Estimates for ideal, clean interfaces

[ML-estimated r2SCAN+rVV10] PdGa (110)/NbAu2 (10-11) interface: work of separation per unit area = 2.87 J/m^2
[ML-estimated r2SCAN+rVV10] Pt (100)/PrCd (100) interface: work of separation per unit area = 4.85 J/m^2
[ML-estimated r2SCAN+rVV10] SrRuO3 (010)/ScAs (100) interface: work of separation per unit area = 2.84 J/m^2
[ML-estimated r2SCAN+rVV10] HoHg (100)/YB4 (110) interface: work of separation per unit area = 3.63 J/m^2
[ML-estimated r2SCAN+rVV10] MgBr2 (0001)/TlBiTe2 (0001) interface: work of separation per unit area = 0.18 J/m^2
[ML-estimated r2SCAN+rVV10] TaN (10-11) [P-6m2]/NiAl (110) interface: work of separation per unit area = 3.71 J/m^2
[ML-estimated r2SCAN+rVV10] ScPO4 (110)/Te2SO7 (010) interface: work of separation per unit area = 0.31 J/m^2
[ML-estimated r2SCAN+rVV10] Nb3Sn (100)/FePd (001) interface: work of separation per unit area = 4.29 J/m^2
[ML-estimated r2SCAN+rVV10] Zr3Al3C5 (0001)/Mn2Au (103) interface: work of separation per unit area = 2.51 J/m^2
[ML-estimated r2SCAN+rVV10] Ir (100)/RbHoS2 (0001) interface (remark: this method failed a lab check: work of separation): work of separation per unit area = 0.45 J/m^2
[ML-estimated r2SCAN+rVV10] P42/nmc HfO2(001) on Fm-3m RbI(110): work of separation per unit area = 0.34 J/m^2
[ML-estimated r2SCAN+rVV10] ScPt (110)/OsSb2 (110) interface (remark: this method failed a lab check: work of separation): work of separation per unit area = 2.2 J/m^2
[ML-estimated r2SCAN+rVV10] Sb2Te (0001)/ZrB12 (111) interface: work of separation per unit area = 1.21 J/m^2
[ML-estimated r2SCAN+rVV10] RuAl(110) on IrO2(100) (rutile structure) (remark: this method has passed no lab check, and failed one on pairs that react): interface separation energy = 3.57 J/m^2
[ML-estimated r2SCAN+rVV10] TlF (100)/GdScO3 (100) interface: work of separation per unit area = 0.61 J/m^2
[ML-estimated r2SCAN+rVV10] Pm-3m Sc3InN(111) on P4/mmm NbIr(101): work of separation per unit area = 3.63 J/m^2